Machine-learning estimates, not calculations

[ML-predicted r2SCAN+rVV10] Pm-3m Ti3AlC(110) on Pm-3m BaSnO3(110) (remark: this method failed a lab check: work of separation): work per unit area to separate the interface into two free surfaces = 3.9 J/m²
[ML-predicted r2SCAN+rVV10] Pm-3m ZrRu (110)/P-6m2 TaN (10-10) interface: work per unit area to separate the interface into two free surfaces = 3.24 J/m²
[ML-predicted r2SCAN+rVV10] R-3m KLaS2 (10-14)/I4_1/amd NbBO4 (110) interface: work per unit area to separate the interface into two free surfaces = 0.48 J/m²
[ML-predicted r2SCAN+rVV10] F-43m CdS (110)/Fm-3m LiH (100) interface: work per unit area to separate the interface into two free surfaces = 0.44 J/m²
[ML-predicted r2SCAN+rVV10] Fm-3m Ir (110)/R-3m PtCoO2 (01-12) interface: work per unit area to separate the interface into two free surfaces = 3.15 J/m²
[ML-predicted r2SCAN+rVV10] Pm-3m TiRe (110)/P6_3/mmc TiSe (10-10) interface: work per unit area to separate the interface into two free surfaces = 3.06 J/m²
[ML-predicted r2SCAN+rVV10] I4/m Hf5Te4 (100)/Fm-3m ScAs (100) interface: work per unit area to separate the interface into two free surfaces = 0.41 J/m²
[ML-predicted r2SCAN+rVV10] P42/m La2Pd2O5(110) on C2/c SrAl4O7(100): work per unit area to separate the interface into two free surfaces = 1.53 J/m²
[ML-predicted r2SCAN+rVV10] P21/c Pb2O3(10-1) on P-43m Cu3TaTe4(110): work per unit area to separate the interface into two free surfaces = 0.77 J/m²
[ML-predicted r2SCAN+rVV10] Cmce KO (110)/Pn-3m Ag2O (110) interface: work per unit area to separate the interface into two free surfaces = 1.14 J/m²
[ML-predicted r2SCAN+rVV10] P6/mmm BaAg5 (0001)/Fm-3m CoSi2 (111) interface: work per unit area to separate the interface into two free surfaces = 2.03 J/m²
[ML-predicted r2SCAN+rVV10] Fm-3m Cu (111)/Cmcm YGe (010) interface: work per unit area to separate the interface into two free surfaces = 2.64 J/m²
[ML-predicted r2SCAN+rVV10] P42/mnm TiO2(100) on Fm-3m NaH(100): work per unit area to separate the interface into two free surfaces = 0.38 J/m²
[ML-predicted r2SCAN+rVV10] Be (0001) on top of LiTaO3 (10−10) (lithium niobate structure) (remark: this method failed a lab check: a work of adhesion's change between two substrates): reversible work per unit area to separate the interface into two free surfaces = 0.88 J/m²
[ML-predicted r2SCAN+rVV10] Pa-3 RuTe2 (110)/Cmcm NaAlF4 (010) interface: work per unit area to separate the interface into two free surfaces = 0.21 J/m²
[ML-predicted r2SCAN+rVV10] Pm-3m VIr3 (110)/Pm-3m ZrRu (110) interface: work per unit area to separate the interface into two free surfaces = 5.3 J/m²
[ML-predicted r2SCAN+rVV10] Fm-3m Al (111)/I-42d SiO2 (101) interface (remark: this method failed a lab check: work of separation): work per unit area to separate the interface into two free surfaces = 1.91 J/m²
[ML-predicted r2SCAN+rVV10] Fd-3m LaPt2 (100)/Pm-3m TiIr3 (110) interface: work per unit area to separate the interface into two free surfaces = 3.99 J/m²
[ML-predicted r2SCAN+rVV10] Pm-3m PrB6 (111)/P4_2/mnm TaO2 (100) interface: work per unit area to separate the interface into two free surfaces = 1.6 J/m²
[ML-predicted r2SCAN+rVV10] Fm-3m Pt(100) on P4/mmm Ba2Nb5O9(001): work per unit area to separate the interface into two free surfaces = 2.22 J/m²
[ML-predicted r2SCAN+rVV10] Cmcm NiB (010)/Fm-3m TiC (100) interface: work per unit area to separate the interface into two free surfaces = 2.58 J/m²
[ML-predicted r2SCAN+rVV10] F-43m CuI (100)/I-42d AgGaSe2 (101) interface: work per unit area to separate the interface into two free surfaces = 0.39 J/m²
[ML-predicted r2SCAN+rVV10] Im-3m Fe (100)/P4_12_12 Ti5Si4 (001) interface: work per unit area to separate the interface into two free surfaces = 4.21 J/m²
[ML-predicted r2SCAN+rVV10] P-3m1 HfTe2(0001) on Cmcm DyCl3(021) (remark: this method failed a lab check: work of separation): work per unit area to separate the interface into two free surfaces = 0.17 J/m²